# Learned estimates of DFT results (not first-principles results)

When trigonal SnZn15S16 (space group #156) is calculated with ML-DFT (r2SCAN) (remark: without LO-TO splitting), the highest optical phonon frequency at Γ is 355 cm^-1.
We ran ML-r2SCAN+U on orthorhombic Fe3Cs5O6 (space group #19) (remark: without LO-TO splitting) and found that its highest optical phonon frequency at Γ is 738 cm^-1.
We ran ML-r2SCAN+U on orthorhombic Sm2MnMgO6 (space group #64) (remark: without LO-TO splitting) and found that its highest optical phonon frequency at Γ is 732 cm^-1.
When monoclinic SnZn9VMn3F28 (space group #9) is calculated with ML-r2SCAN+U (remark: without LO-TO splitting), the highest optical phonon frequency at Γ is 530 cm^-1.
When rhombohedral IrRaF6 (space group #148) is calculated with ML-DFT (r2SCAN) (remark: without LO-TO splitting), the highest optical phonon frequency at Γ is 605 cm^-1.
When rhombohedral Mg4TeO3 (space group #160) is calculated with ML-r2SCAN+rVV10 (remark: without LO-TO splitting), the highest optical phonon frequency at Γ is 579 cm^-1.
We ran ML-DFT (r2SCAN) on orthorhombic NiNaRbP2 (space group #63) (remark: without LO-TO splitting) and found that its highest optical phonon frequency at Γ is 487 cm^-1.
When orthorhombic Pd3Rb2S4 (space group #69) is calculated with ML-DFT (r2SCAN) (remark: without LO-TO splitting), the highest optical phonon frequency at Γ is 351 cm^-1.
We ran ML-DFT (r2SCAN) on trigonal Re3CO (space group #164) (remark: without LO-TO splitting) and found that its highest optical phonon frequency at Γ is 711 cm^-1.
When tetragonal Cs4O3 (space group #141) is calculated with ML-DFT (r2SCAN) (remark: without LO-TO splitting), the highest optical phonon frequency at Γ is 546 cm^-1.
When Rb3GaCu7I3Br10 (space group P1) is calculated with ML-r2SCAN+rVV10 (remark: without LO-TO splitting), the highest optical phonon frequency at Γ is 256 cm^-1.
When monoclinic C11H10O3 (space group #4) is calculated with ML-DFT (r2SCAN) (remark: without LO-TO splitting), the highest optical phonon frequency at Γ is 3231 cm^-1.
We ran ML-DFT (r2SCAN) on KSr8HSeO13 (space group P1) (remark: without LO-TO splitting) and found that its highest optical phonon frequency at Γ is 1982 cm^-1.
We ran ML-DFT (r2SCAN) on orthorhombic Ga4CaO7 (space group #31) (remark: without LO-TO splitting) and found that its highest optical phonon frequency at Γ is 809 cm^-1.
When orthorhombic Al2CaB2O7 (space group #63) is calculated with ML-r2SCANh (remark: without LO-TO splitting), the highest optical phonon frequency at Γ is 1371 cm^-1.
When monoclinic Cs2B2O3F2 (space group #12) is calculated with ML-DFT (r2SCAN) (remark: without LO-TO splitting), the highest optical phonon frequency at Γ is 1475 cm^-1.